Output of a DFT surrogate for real and hypothetical materials (not simulated directly):

| Formula | Space group | Case | Method | Remark | Result |
|---|---|---|---|---|---|
| Sc2GeS4 | No. 227 | Mg interstitial (Mg_i) | an ML model of the study of a defect (r²SCAN, against HSE06's band edges) | further charges may be stable | defect formation energy at mid-gap under the most favorable growth conditions 2.1 eV |
| Ba2CdP2 | No. 36 | Ba-on-Cd antisite (BaCd), growth conditions most conducive to defect formation | ML-r²SCAN with HSE06 band edges | further charges may be stable | formation energy (E_F = E_g/2) 1.2 eV |
| PdGeS3 | No. 12 | substitutional vanadium on the Ge site | an ML model of the study of a defect (r²SCAN+rVV10, against HSE06's band edges) | further charges may be stable | defect formation energy at mid-gap under the most favorable growth conditions 1.0 eV |
| K2CdGeTe4 | No. 82 | substitutional Na on the Cd site (NaCd), growth conditions most conducive to defect formation | ML-r²SCAN+rVV10 with HSE06 band edges | further charges may be stable | formation energy (E_F = E_g/2) 0.4 eV |